1. P21/c MoO2(010) on R-3c CaCO3(0001): ML-r2SCAN+rVV10 with HSE06 band edges (remark: this method failed a lab check) electron injection barrier 4.9 eV
2. orthorhombic ZrPtGe (100) deposited on cubic BP (110), coincidence cell 2: ML-r2SCAN+rVV10 with HSE06 band edges (remark: this method failed a lab check) electron injection barrier 1.2 eV
3. cubic LaPb$_{3}$ (110) deposited on tetragonal AuBr (001): ML-r2SCAN+rVV10 with HSE06 band edges (remark: this method failed a lab check) electron injection barrier 1.0 eV
4. orthorhombic MoP$_{2}$ (010) deposited on hexagonal MoS$_{2}$ (0001): ML-r2SCAN+rVV10 with HSE06 band edges (remark: this method failed a lab check) electron injection barrier 0.7 eV
5. tetragonal Ti$_{5}$Si$_{4}$ (001) deposited on orthorhombic Sr$_{3}$Sn$_{2}$O$_{7}$ (100): ML-r2SCAN+rVV10 with HSE06 band edges (remark: this method failed a lab check) electron injection barrier 0.0 eV
6. Pnnm CrB4(001) on F-43m AlP(110): ML-r2SCAN+rVV10 with HSE06 band edges (remark: this method failed a lab check) electron injection barrier 0.7 eV
7. orthorhombic Ru$_{2}$Si (001) deposited on monoclinic ScTaO$_{4}$ (110): ML-r2SCAN+rVV10 with HSE06 band edges (remark: this method failed a lab check) electron injection barrier 1.8 eV
8. Fm-3m Pb(111) on Pnma CaZrO3(010): ML-r2SCAN+rVV10 with HSE06 band edges (remark: this method failed a lab check) electron injection barrier 1.8 eV
9. cubic Yb (110) deposited on tetragonal CdSnAs$_{2}$ (110): ML-r2SCAN+rVV10 with HSE06 band edges (remark: this method failed a lab check) electron injection barrier -0.4 eV
10. cubic InTe (111) deposited on hexagonal MoTe$_{2}$ (0001): ML-r2SCAN+rVV10 with HSE06 band edges (remark: this method failed a lab check) electron injection barrier 0.3 eV
11. tetragonal VNi$_{3}$ (101) deposited on orthorhombic InS (010): ML-r2SCAN+rVV10 with HSE06 band edges (remark: this method failed a lab check) electron injection barrier 0.7 eV
12. P6/mmm FeSn(0001) on P63mc AlN(10-10): ML-r2SCAN+rVV10 with HSE06 band edges (remark: this method failed a lab check) electron injection barrier 2.9 eV